beta-AlBaF₅, at T = 300 K
functional: ML-r2SCAN meta-GGA
lattice contribution to thermal conductivity in the isotopically pure limit: 1.52 W/(m K)

HfTa3CoOs3Sb4 [R3m], temperature: 300
functional: ML-r2SCAN meta-GGA
isotope-pure κ_ph at T = 300 K, averaged over directions (BTE, r2SCAN): 15.6 W/(m K)